P63/mmc Cr2AlC(0001) on F-43m BN(111)B, fit 2 by ML-r2SCAN+rVV10 with HSE06 band edges (remark: this method failed a lab check) → electron barrier 3.28 eV
strontium nickel oxide (SrNi₂O₃) [Cmmm, orthorhombic], migration of the Sr vacancy, ion charge: 2, path: the easiest by ML-HSE06 on a learned potential's paths → migration barrier 2.20 eV